Estimated by a model fitted to DFT

Within ML-HSE, interstitial Cu next to interstitial Na in alpha-quartz SiO2 (P3221) is found to have a binding energy (positive if they attract) (Cu_i(+2) + Na_i(+1) → Cu_i–Na_i(+3)) of -1.44 eV.
Within ML-estimated HSE, a Si_Sn-Sr_Sn pair in rutile tin dioxide (P42/mnm) is found to have a binding energy (positive if they attract) (Si_Sn(+1) + Sr_Sn(0) → Si_Sn–Sr_Sn(+1)) of 1.33 eV.
Within surrogate HSE, a Be_i-Cu_i pair in fluorite ceria is found to have a binding energy (positive if they attract) (Fermi level at mid-gap) of 0.12 eV.
Within ML-predicted HSE, an Ag_Hf-Na_i pair in baddeleyite-type hafnium oxide is found to have a binding energy (positive if they attract) (Ag_Hf(+1) + Na_i(+1) → Ag_Hf–Na_i(+2)) of 0.2 eV.
Within ML-estimated HSE, Cr hopping between interstitial positions in monoclinic zirconia (P21/c) (neutral charge state) is found to have a migration barrier of 2.35 eV.
Pd on Si's site next to S on Si's site in diamond cubic Si (Fd-3m) was studied in surrogate HSE, where its binding energy (positive if they attract) (Fermi level at the conduction band's bottom) equals 1.48 eV.
Within ML-HSE, a C_Al-Na_i pair in aluminum nitride (AlN) is found to have a binding energy (positive if they attract) (C_Al(-1) + Na_i(+1) → C_Al–Na_i(0)) of 1.87 eV.
Within estimated HSE, a Ga_Al-Ta_Al pair in sapphire (alumina) is found to have a binding energy (positive if they attract) (Ga_Al(0) + Ta_Al(0) → Ga_Al–Ta_Al(0)) of 0.23 eV.
Within ML-predicted HSE, In on C's site next to a vacancy of C in C (Fd-3m) (remark: shallow levels aren't counted) is found to have a transition level above valence band (+1/0) of 0.53 eV.
Within estimated HSE, Ta on Ga's site next to interstitial Be in wurtzite GaN (P63mc) is found to have a binding energy (positive if they attract) (Fermi level at the valence band's top) of -1.7 eV.
As on Si's site next to interstitial Be in 4H-SiC (P63mc) was studied in surrogate HSE (remark: shallow levels aren't counted), where its transition level below conduction band (+3/+1) equals 1.82 eV.
A Ba_Zr-V_Zr pair in HZO (HfZrO4) (Pc) (ordered alloy phase) was studied in estimated HSE, where its binding energy (positive if they attract) (Ba_Zr(0) + v_Zr(0) → Ba_Zr–v_Zr(0)) equals 2.15 eV.
Ga on In's site next to interstitial Cu in bixbyite In2O3 (Ia-3) was studied in surrogate HSE, where its binding energy (positive if they attract) (Ga_In(0) + Cu_i(+3) → Ga_In–Cu_i(+3)) equals 0.57 eV.
Re hopping between interstitial positions in anatase titanium dioxide (I41/amd) (4+ charge state) was studied in ML-r²SCAN, where its migration barrier equals 1.94 eV.
In replacing Sc paired with the vanadium interstitial in cubic scandium oxide (Ia-3) was studied in surrogate HSE (remark: shallow levels aren't counted), where its transition level above valence band (+3/+2) equals 2.37 eV.
A Se_O-W_In pair in IGZO (InGaZnO4) (P2/m) (ordered alloy phase) was studied in estimated HSE (remark: shallow levels aren't counted), where its transition level below conduction band (+2/+1) equals 0.43 eV.
Vacancy-assisted diffusion of substitutional F on S sites in zinc blende ZnS (F-43m) (1- charge state) was studied in ML-r²SCAN, where its migration barrier equals 2.47 eV.
Within estimated HSE, a Be_Ga-Se_O pair in beta-gallium oxide is found to have a binding energy (positive if they attract) (Fermi level at the host's own trapped hole's level) of 2.05 eV.
Cu hopping between interstitial positions in garnet YAG (Ia-3d) (neutral charge state) was studied in estimated HSE, where its migration barrier equals 0.33 eV.
Vacancy-assisted diffusion of substitutional In on N sites in titanium nitride (TiN) was studied in surrogate r²SCAN, where its migration barrier equals 3.58 eV.
Within ML-estimated r²SCAN, Pd hopping between interstitial positions in bulk 2H-tungsten diselenide (P63/mmc) (neutral charge state) is found to have a migration barrier of 1.05 eV.
Within ML-r²SCAN, vacancy-assisted diffusion of substitutional Ta on Cd sites in cadmium telluride (CdTe) (2- charge state) is found to have a migration barrier of 1.35 eV.
Within ML-predicted r²SCAN, Ga hopping between interstitial positions in α-quartz germanium dioxide (P3121) (1- charge state) is found to have a migration barrier of 1.26 eV.